{"formula": "melt-quenched amorphous Hf0.68Zn0.2Nb0.12O1.153N0.471", "xc": "ML-r2SCAN+rVV10", "remark": "a learned potential made the glass", "density [g/cm³]": 8.7}
{"formula": "amorphous Ta78Ni22 oxynitride with 49% N", "xc": "ML-r2SCAN+rVV10", "remark": "a learned potential made the glass", "density [g/cm³]": 8.7}
{"formula": "melt-quenched amorphous Si0.6Mg0.4O0.817N0.522", "xc": "ML-r2SCAN+rVV10", "remark": "a learned potential made the glass", "density [g/cm³]": 2.9}
{"formula": "melt-quenched amorphous (ZnO)0.495(SnO2)0.453(Al2O3)0.053", "xc": "ML-r2SCAN+rVV10", "remark": "a learned potential made the glass", "density [g/cm³]": 6.0}